Rough figures, taken from calculations and perturbed at random

[approximate HSE06] hafnium(IV) oxide (HfO2) (space group Pca21), titanium dopant on a hafnium site complexed with a strontium dopant on a hafnium site: (-2/-3) level's depth below the conduction band minimum = 1.92 eV
[approximate HSE06] wurtzite aluminium nitride, carbon dopant on a nitrogen site (remark: C_N(+4) may not be converged): (+4/+1) level's depth below the conduction band minimum = 5.38 eV
[approximate HSE06] cubic gallium monophosphide, oxygen dopant on a phosphorus site complexed with an oxygen dopant on a phosphorus site (remark: the host may rearrange around O_P–O_P(0)): (0/-2) level's depth below the conduction band minimum = -0.07 eV
[approximate HSE06] wurtzite ZnO (space group P63mc), Cu on Zn's site next to S on O's site (remark: Cu_Zn–S_O(+4) may not be converged; Cu_Zn–S_O can rearrange into a lower defect): (+4/+2) level's depth below the conduction band minimum = 2.3 eV
[approximate HSE06] bixbyite In2O3 (space group Ia-3), Hf on In's site next to a vacancy of O: (+2/+1) level's depth below the conduction band minimum = 0.13 eV